Values estimated by a neural network

* Tl (10-10)–single-layer BiOI interface: ML-r²SCAN+rVV10 work of adhesion W_adh for rigid separation 0.3 J/m²
* NbSe2–single-layer MoSSe (S side down) interface: ML-r²SCAN+rVV10 work of adhesion W_adh for rigid separation 0.3 J/m²
* Al (111)–single-layer MoSSe (Se side down) interface: ML-r²SCAN+rVV10 work of adhesion W_adh for rigid separation 0.4 J/m²
* Td-WTe2–single-layer HfS2 interface: ML-r²SCAN+rVV10 work of adhesion W_adh for rigid separation 0.3 J/m²
* monolayer SnS2 on Cu(110): ML-r²SCAN+rVV10 work of adhesion W_adh for rigid separation 4.4 J/m²
* Pt (110)–single-layer GeSe interface: ML-r²SCAN+rVV10 work of adhesion W_adh for rigid separation 3.6 J/m²
* Co (0001)–single-layer ZrS3 interface: ML-r²SCAN+rVV10 work of adhesion W_adh for rigid separation 2.4 J/m²
* Ru (0001)–single-layer PdSe2 interface: ML-r²SCAN+rVV10 work of adhesion W_adh for rigid separation 3.4 J/m²